Machine-learning estimates, not calculations

Diffusion of interstitial Ta in zirconia (P2₁/c, #14) (monoclinic, +3 charge state) was studied in ML-HSE06, where its migration barrier equals 2.4 eV. The complex formed by substitutional Zr on the Ga site and an O interstitial in gallium nitride was studied in ML-estimated HSE06, where its E_bind for neutral pair from neutral constituents (positive if bound) equals 1.31 eV. The complex formed by substitutional P on the O site and a H interstitial in HZO (Pc, #7) (an ordered alloy) was studied in surrogate HSE06, where its E_bind for (P_O–Hᵢ)′′ from P_O′ + Hᵢ′ (positive if bound) equals 0.32 eV. The complex formed by a substitutional Ga impurity and a substitutional Zn impurity in carbon (Fd-3m, #227) was studied in ML-estimated HSE06 (remark: shallow levels aren't counted), where its (1−/0) level relative to the valence band maximum equals 1.97 eV. Within surrogate r2SCAN, migration of the Co_Au–Vac_Au pair in gold is found to have a migration barrier of 0.62 eV. The complex formed by substitutional Ag on the Si site and substitutional Au on the C site in β-silicon carbide was studied in ML-predicted HSE06 (remark: shallow levels aren't counted), where its (2−/1−) level relative to the valence band maximum equals 1.64 eV. Within estimated HSE06, Re on Al's site next to interstitial N in wurtzite AlN (P63mc) is found to have an E_bind for p-type limit, EF = Ev (positive if bound) of -1.85 eV. Within ML-estimated HSE06, Au on Si's site next to interstitial Ni in diamond cubic Si (Fd-3m) is found to have an E_bind for (Au_Si–Niᵢ)× from Au_Si× + Niᵢ× (positive if bound) of 0.64 eV.